crystal & symmetry & theory & remark & result \\
\hline
langasite-type Ca3Al3TaSi2O14 & - & ML-r2SCANh & without LO-TO splitting & top zone-centre optical mode 1034 1/cm \\
Sr2Pd6ZnC & R-3m, #166 & ML-r²SCAN & - & predicted E_g 0.0 eV \\